Compound  Method  Remark  Result
InAs0.9375P0.0625/In0.1875Al0.0625Ga0.75As0.5Sb0.5 on InP(001)  ML-HSE06+SOC  this method failed a lab check  conduction-band offset (In0.1875Al0.0625Ga0.75As0.5Sb0.5 minus InAs0.9375P0.0625) 0.6 eV
junction between InP and In0.3125Ga0.6875As0.9375Sb0.0625 on a (001) GaAs substrate  ML-HSE06+SOC  this method failed a lab check  conduction-band offset (In0.3125Ga0.6875As0.9375Sb0.0625 minus InP) -0.2 eV
junction between Ge0.0625Si0.9375 and Ge on a (001) Si0.75Ge0.25 substrate  ML-HSE06+SOC  this method failed a lab check  conduction-band offset (Ge minus Si0.9375Ge0.0625) 0.5 eV
junction between ZnTe0.5Se0.5 and Zn0.8125Mg0.1875S0.375Te0.625 on a (001) GaAs substrate  ML-HSE06+SOC  this method failed a lab check  conduction-band offset (Zn0.8125Mg0.1875S0.375Te0.625 minus ZnSe0.5Te0.5) 0.0 eV